Compound; Method; Remark; Formation energy [eV/atom]
glassy La24.5Zr6.9Hf4.2Pb2.7O61.7; ML-r2SCAN+rVV10; a learned potential made the glass; -3.57
glassy Te4S; ML-r2SCAN+rVV10; a learned potential made the glass; 0.13
glassy silicon-nitrogen-oxygen-hydrogen (37 at.% Si, 9 at.% N, 6 at.% O and 48 at.% H, density 2.102 g/cm³); ML-r2SCAN+rVV10; a learned potential made the glass; -0.32
zinc sodium tin oxide glass (Na/(Zn+Na+Sn) = 0.16, Sn/(Zn+Na+Sn) = 0.15); ML-r2SCAN+rVV10; a learned potential made the glass; -1.63